formula; space group; case; method; ionisation energy [eV]
BaZnTiF7 (001) surface; P2_1/c, #14; from the bulk band edges; ML-HSE06; 5.76
RaCaV2O7 (101) surface; Pnma, #62; from the bulk band edges; ML-HSE06; 7.96